Properties predicted by machine learning for possibly hypothetical materials (not first-principles results):

ML-r²SCAN with HSE06 band edges predicts that a WB2 contact to CdSe(0001) (remark: this method failed a lab check) has a Schottky barrier to the conduction band of -0.38 eV.

ML-DFT-r2SCAN gives monoclinic Ca1 Ge1 O5 Si1 (#15) an average electron effective mass of 0.45 m₀.

ML-r²SCAN with HSE06 band edges predicts that vanadium on the Ce site in orthorhombic Ce1 O12 V4 (#60) (remark: further charges may be stable) has an ε(-/0) − Ev of 2.74 eV.

ML-r²SCAN with HSE06 band edges predicts that Cl on O's site in CaP2O6 (Cc) (in the growth that favours it most) (remark: further charges may be stable) has a midgap formation energy of 1.66 eV.

ML-DFT-r2SCAN gives Dy5Mo(BO3)6 (P-1) (remark: 4f levels left out) a predicted energy gap of 2.62 eV.

ML-DFT-HSE06 gives the (100) facet of triclinic Cu2 Nb2 O7 (#2) (from the bulk band edges) a valence band maximum below the vacuum level of 7.99 eV.

ML-DFT-r2SCAN predicts that monoclinic Cd1 Cu2 Ge1 S2 Te2 (#5) (remark: without LO-TO splitting) has a highest phonon wavenumber at q = 0 (without LO–TO splitting) of 332 1/cm.

ML-DFT-r2SCAN predicts that hexagonal Br1 Nb3 O12 Sn5 (#176) has a predicted energy gap of 2.61 eV.

ML-r²SCAN with HSE06 band edges gives an Al_In center in rhombohedral Al1 In3 O6 (#148) (remark: further charges may be stable) an ε(0/+) − Ev of 0.73 eV.

ML-DFT-r2SCAN predicts that Cs2CuO3 (Cmcm) has a formation enthalpy of -1.06 eV atom⁻¹.

ML-DFT-r2SCAN gives orthorhombic Bi1 Cu1 S3 Sr1 (#62) an isotopically pure average lattice thermal conductivity at 300 K (r2SCAN, BTE) of 1.29 W/m·K.

ML-r²SCAN+rVV10 gives melt-quenched amorphous Zr0.14Si0.39N0.29H0.18 (density 2.212 g/cm³) (remark: a learned potential made the glass) a Young's modulus of 114 GPa.